Within ML-r2SCAN+rVV10, CsRbTcI2Cl4 (space group Amm2) is found to have an energy separation to the next conduction band of 0.04 eV. Within ML-DFT (r2SCAN), Bi1 Br6 Hg1 Li1 (space group P-31c, #163) is found to have an energy separation to the next conduction band of 0.11 eV. Within ML-r2SCAN+rVV10, C9H11AlO2 (space group C2/m, #12) is found to have an energy separation to the next conduction band of 0.06 eV. Within ML-DFT (r2SCAN), Cd2 S7 Ta2 (space group P21, #4) is found to have an energy separation to the next conduction band of 0.13 eV. KSrNbO4 (space group P21/m) was studied in ML-r2SCAN+rVV10, where its energy separation to the next conduction band equals 0.50 eV. In3 Li6 S16 Sb3 Te2 (space group I-42m, #121) was studied in ML-DFT (r2SCAN), where its energy separation to the next conduction band equals 0.09 eV. B7 H8 K1 N1 O3 (space group P21/c, #14) was studied in ML-r2SCAN+rVV10, where its energy separation to the next conduction band equals 0.03 eV. Within ML-r2SCAN+rVV10, C16 Li12 Mg1 N2 O5 (space group P-1, #2) is found to have an energy separation to the next conduction band of 0.13 eV. FrNa2LiCl4 (space group Cmcm) was studied in ML-r2SCAN+rVV10, where its energy separation to the next conduction band equals 0.73 eV. Within ML-r2SCAN+rVV10, (H3O)Na(HSO4)2 (space group P21/c) is found to have an energy separation to the next conduction band of 1.27 eV. Ca2Zn3F10 (space group C2/m) was studied in ML-DFT (r2SCAN), where its energy separation to the next conduction band equals 2.23 eV. C10H5ClF2P2OS (space group P-1, #2) was studied in ML-r2SCAN+rVV10, where its energy separation to the next conduction band equals 0.04 eV. Br4 Cl4 Li3 Na3 Sn1 (space group P21/c, #14) was studied in ML-r2SCAN+rVV10, where its energy separation to the next conduction band equals 0.21 eV. Within ML-DFT (r2SCAN), Be1 Ca1 Hf2 N4 (space group Cmcm, #63) is found to have an energy separation to the next conduction band of 0.41 eV. Ag1 Al1 Mg1 Se3 (space group Cm, #8) was studied in ML-r2SCAN+rVV10, where its energy separation to the next conduction band equals 1.33 eV. Within ML-DFT (r2SCAN), Au1 F3 (space group Cmc21, #36) is found to have an energy separation to the next conduction band of 0.14 eV. Within ML-r2SCAN+rVV10, Br1 Ca1 Sb1 Sr1 (space group R3m, #160) is found to have an energy separation to the next conduction band of 1.51 eV. Within ML-DFT (r2SCAN), Al2 O9 Se3 (space group P-1, #2) is found to have an energy separation to the next conduction band of 0.12 eV. La1 Rh1 S3 (space group Pnma, #62) was studied in ML-DFT (r2SCAN), where its energy separation to the next conduction band equals 0.03 eV. Within ML-DFT (r2SCAN), Be13 C5 N2 (space group R3m, #160) is found to have an energy separation to the next conduction band of 0.97 eV. Within ML-DFT (r2SCAN), B2 Na2 S1 Se3 (space group C2, #5) is found to have an energy separation to the next conduction band of 0.72 eV. Within ML-r2SCAN+rVV10, C22H40N14S4 (space group P-1, #2) is found to have an energy separation to the next conduction band of 0.14 eV. Within ML-r2SCAN+rVV10, Br1 Cl5 Cs2 Pd1 (space group I4mm, #107) is found to have an energy separation to the next conduction band of 0.66 eV. Within ML-r2SCAN+rVV10, Cd1 Mg1 Te2 (space group R3m, #160) is found to have an energy separation to the next conduction band of 1.24 eV. Within ML-r2SCAN+rVV10, Bi2 O1 Ra5 Se1 (space group P4/mmm, #123) is found to have an energy separation to the next conduction band of 0.32 eV. Within ML-DFT (r2SCAN), F2 Ge2 O1 (space group P42/nmc, #137) is found to have an energy separation to the next conduction band of 0.07 eV. Mn2 O16 Se5 Si1 Sm2 (space group P21, #4) was studied in ML-DFT (r2SCAN), where its energy separation to the next conduction band equals 0.01 eV. As1 Ba1 Nb1 O6 (space group P-31c, #163) was studied in ML-DFT (r2SCAN), where its energy separation to the next conduction band equals 0.30 eV. Within ML-r2SCAN+rVV10, K1 Rb1 Se4 Y2 (space group Pmmm, #47) is found to have an energy separation to the next conduction band of 0.06 eV. Within ML-r2SCAN+rVV10, H6 O6 Se6 U1 (space group Pnnm, #58) is found to have an energy separation to the next conduction band of 0.00 eV. Ce1 F5 K1 (space group Immm, #71) was studied in ML-DFT (r2SCAN), where its energy separation to the next conduction band equals 0.04 eV. Within ML-DFT (r2SCAN), Hf2 Nb2 O12 S1 (space group Cc, #9) is found to have an energy separation to the next conduction band of 0.04 eV.